Calculated results with some random noise added

| Crystal | System | Theory | Remark | Binding energy at E_F = the host's own trapped hole's level [eV] |
|---|---|---|---|---|
| monoclinic HfO2 | Mg on the Hf site next to N on the O site | approximate HSE06 | the host may rearrange around Mg_Hf–N_O(+5); Mg_Hf–N_O(+5) may not be converged; the host may rearrange around Mg_Hf(+2); the host may rearrange around N_O(+6); N_O(+6) may not be converged | 0.97 |